# Output of a DFT surrogate for materials that may not exist

Calculations on IrNi<sub>2</sub> (space group Immm) with ML-r²SCAN yield a bulk modulus K of 259 GPa.
Calculations on Th3N4 (space group P63/m) with ML-r²SCAN yield a bulk modulus K of 135 GPa.
With ML-r2SCAN+rVV10, we obtain for C12H22O4 (space group P-1) a bulk modulus K of 13.7 GPa.
Calculations on trigonal GaPtSmO6 (space group P312) with ML-r²SCAN yield a bulk modulus K of 152 GPa.
Calculations on AlFeGa<sub>16</sub>Rb<sub>7</sub> (space group Fddd) with ML-r2SCAN+rVV10 yield a bulk modulus K of 26.3 GPa.
With ML-r²SCAN, we obtain for Ti3PdPt2Be2Al (space group Amm2) a bulk modulus K of 176 GPa.
With ML-r²SCAN, we obtain for AgCr<sub>7</sub>HgPd<sub>2</sub>Zr<sub>6</sub> (space group P4/mmm) a bulk modulus K of 109 GPa.
Calculations on La<sub>3</sub>ScY<sub>4</sub> (space group Pbcn) with ML-r²SCAN yield a bulk modulus K of 33.2 GPa.